ML-DFT-r2SCAN gives amorphous Si47Na33Al20 oxide (remark: a learned potential made the glass) a static dielectric constant of 5.8.
ML-r²SCAN+rVV10 gives Zn3Cd2HgSe2S4 (P-1) a mean electron mass of 0.16 electron masses.
ML-r²SCAN+rVV10 gives amorphous Co13Si8Te79 (remark: a learned potential made the glass) a density of 5.4 g/cm³.
ML-r²SCAN with HSE06 band edges predicts that a La-for-Zn substitution in Zn2BeO3 (Imm2) (remark: further charges may be stable) has a transition level above valence band (+1/0) of 3.5 eV.
ML-r²SCAN with HSE06 band edges predicts that an interstitial H atom in LuBi3O6 (R-3) (in the growth that favours it most) (remark: further charges may be stable) has a formation energy with Fermi level in mid gap of 0.3 eV.
ML-RPBE gives the (100) surface of Ta2MoN (Amm2) an adsorption energy of OH by RPBE of -1.5 eV.
ML-DFT-r2SCAN gives KSb(SO4)2 (P2_1/c) (temperature: 300) a mean lattice thermal conductivity with one isotope of each element at 300 K by the Boltzmann equation in r2SCAN of 0.7 W/(m K).
ML-r²SCAN on a learned potential's paths predicts that Te vacancy hopping in Co7Bi4Te4 (C2/m) (path: the easiest) has a migration barrier of 1.8 eV.
ML-r²SCAN+rVV10 predicts that La4Tl8Te6AsSe5 (Pm) has an estimated band gap of 0.0 eV.
ML-r²SCAN+D4 gives TaPtSn5 (Cmcm) an energy of formation of -0.1 eV per atom.
ML-r²SCAN+rVV10 with HSE06 band edges gives the Ru7B3(10-10)/Ba3In2O6(001) interface (remark: this method failed a lab check) an electron barrier of -0.2 eV.
ML-DFT-r2SCAN gives a dilute Cu solute in Ni (Im-3m) a heat of solution from its element of 0.2 eV.